Estimates, from a fitted model

Each compound, then its ML-estimated bulk modulus [GPa]
KInSi2O6: 86
GeI2O8Pb: 47.0
Mo3C2 (molybdenum carbide): 327
Ge2CS: 39.4
NaReS4: 21.2
CdO2 (cadmium oxide): 131
Sc2BF9: 53
ZrPt2 intermetallic (space group No. 191): 198
BaSn2Fe3 intermetallic: 64
Mg0.22Co0.78Cr2O4 (magnesium cobalt chromium oxide): 206
VAsPt: 171
P2CS: 14.0
VBiCu2 intermetallic: 90
In3Ag3Ge2Te8: 32.5
CeMn4Sb1.2P10.8: 116
Ho11Si9Ni4: 95
CoCdIr intermetallic: 163
Cs7Ga3As6 (space group P-1): 17.2
CrTe0.91Sb0.09 (space group No. 194): 52
SbSe0.9S0.1: 37.4
Eu0.01Ho0.99 intermetallic: 40.7
Mo0.05O12Sc6W0.95 (space group No. 148): 179
TbFeAsO0.82F0.18: 103
Ce2AlClO5: 104
LuInAg intermetallic (space group No. 189): 83
DySbPd1.3Pt0.7: 122
Dy2CdGa2O7 (dysprosium cadmium gallium oxide): 160
Lu2Se3: 55
Rb2SBr6: 15.7
Ir3Al2 intermetallic: 266
W0.2Ga3V4.8 intermetallic: 154
Li2NiMgP2O8: 94